Surrogate-model predictions for possibly hypothetical materials (not first-principles results).

crystal & space group & case & method & result \\
\hline
trigonal SrW intermetallic & P-3m1 & (0001) face & ML-RPBE & ΔE_ads(OH) at the RPBE level -1.9 eV \\
RbKTe2 & P3c1 & (01-11) surface & an ML model of the study of adsorption in HSE06 (starting from r²SCAN's structures) & CO adsorption energy (HSE06) -0.2 eV \\
tetragonal Y₅Ga₂As (yttrium gallium arsenide) & I4/mcm & (112) face & ML-r²SCAN & r2SCAN-calculated sulfur adsorption energy ΔE_S -3.9 eV \\
MnAl3C3 & R3m & (01-18) surface & ML-RPBE & ΔE_ads(OH) at the RPBE level -1.2 eV \\
monoclinic Ge₇Se₁₀ (001) surface & C2 & - & an ML model of the study of adsorption in HSE06+D4 (starting from r²SCAN's structures) & F adsorption energy (HSE06+D4) 0.5 eV \\
orthorhombic SrNa₂O₄ (strontium sodium oxide) & Fmmm & (011) face & an ML model of the study of adsorption in HSE06 (starting from r²SCAN+rVV10's structures) & HSE06 adsorption energy of S -0.1 eV \\
orthorhombic Ca₁₂Zn₇Si₂ (calcium zinc silicide) & Cmmm & (001) face & ML-RPBE & E_ads(H) from RPBE -0.6 eV \\
orthorhombic W₅NiIr₆ intermetallic & Immm & (110) face & an ML model of the study of adsorption in HSE06+D4 (starting from r²SCAN's structures) & S adsorption energy (HSE06+D4) -3.0 eV \\
orthorhombic YPSn (130) surface & Cmcm & - & ML-RPBE & ΔE_ads(OH) at the RPBE level -1.2 eV \\
triclinic ZnSiSb₂ (10-2) surface & P1 & - & ML-r²SCAN & r²SCAN adsorption energy of H₂O -0.8 eV \\
orthorhombic V₂Ni₅Ge (vanadium nickel germanide) & Pbam & (201) face & ML-RPBE & E_ads(H) from RPBE -0.6 eV \\
rhombohedral Y₄Co₃Cu₃Ir₆Pd (0001) surface & R-3m & - & an ML model of the study of adsorption in HSE06+D4 (starting from r²SCAN+rVV10's structures) & C adsorption energy (HSE06+D4) 1.6 eV \\
triclinic EuZr₆WO₁₆ (europium zirconium tungsten oxide) & P1 & (-111) face & ML-RPBE & E_ads(N) from RPBE 0.9 eV \\
rhombohedral Ba₂As (barium arsenide) & R-3m & (10-17) face & ML-RPBE & E_ads(N) from RPBE -0.2 eV \\
orthorhombic ordered Pt₂Ge₀.₅Si₀.₅ (114) surface & Pnma & - & an ML model of the study of adsorption in HSE06+D4 (starting from r²SCAN's structures) & CH₃ adsorption energy (HSE06+D4) 0.1 eV \\
hexagonal Mn₁₈Ga₃NiGe₆ (manganese gallium nickel germanide) & P6₃/mcm & (10-10) face & an ML model of the study of adsorption in HSE06+D4 (starting from r²SCAN's structures) & H adsorption energy (HSE06+D4) -0.8 eV \\
tetragonal Zr₄PdZnGa₁₀ intermetallic & P4/mmm & (101) face & ML-RPBE & E_ads(O) from RPBE -0.9 eV \\
triclinic Hf₁₈Ti₃Mo₂N₂₁ (hafnium titanium molybdenum nitride) & P1 & (110) face & an ML model of the study of adsorption in HSE06 (starting from r²SCAN's structures) & HSE06 adsorption energy of N -1.3 eV \\
tetragonal La₂Y₅Ge₂ (lanthanum yttrium germanide) & P4/mmm & (211) face & ML-RPBE & E_ads(C) from RPBE 0.8 eV \\
La9Mn6Si12B4 & P-1 & (102) surface & ML-RPBE & ΔE_ads(CO) at the RPBE level -1.5 eV \\
orthorhombic CaNiSn₄ intermetallic & Cmcm & (010) face & ML-r²SCAN & r2SCAN-calculated oxygen adsorption energy ΔE_O -0.2 eV \\
hexagonal SrIr₃Si₂ (strontium iridium silicide) & P6/mmm & (10-12) face & an ML model of the study of adsorption in HSE06+D4 (starting from r²SCAN's structures) & H adsorption energy (HSE06+D4) -1.1 eV \\
Co2NiTi3 & P-3m1 & (11-20) surface & ML-RPBE & E_ads(C) from RPBE 1.0 eV \\
La10Ni3Te3 & P-62m & (11-21) surface & ML-RPBE & E_ads(Cl) from RPBE -2.9 eV \\
rhombohedral Mo₃S₃F (0001) surface & R-3 & - & ML-r²SCAN & r2SCAN-calculated fluorine adsorption energy ΔE_F 0.0 eV \\
cubic NbCoAl₂ intermetallic & Fm-3m & (111) face & an ML model of the study of adsorption in HSE06 (starting from r²SCAN's structures) & HSE06 adsorption energy of H -0.8 eV \\
tetragonal Ru₄AgGa₂Pd intermetallic & P4/mmm & (110) face & ML-RPBE & ΔE_ads(OH) at the RPBE level 0.1 eV \\
Mn5Ga2Sn & I4/mmm & (114) surface & ML-RPBE & E_ads(N) from RPBE -0.7 eV \\
cubic Cu₆ScSe₈ (copper scandium selenide) & Fm-3m & (111) face & ML-RPBE & ΔE_ads(CO) at the RPBE level -0.6 eV \\
FeIn2 & I4/mmm & (001) surface & ML-r²SCAN & r²SCAN adsorption energy of OH -0.2 eV \\
hexagonal Zn₂Co₃Ag₉As₈ (zinc cobalt silver arsenide) & P-6m2 & (11-20) face & ML-RPBE & E_ads(H) from RPBE -0.1 eV \\
tetragonal La₇Zn₁₅Cu₇Ag intermetallic & I4/mmm & (110) face & ML-BEEF-vdW, on RPBE's structures & BEEF-vdW-computed energy of adsorption for OH -1.9 eV \\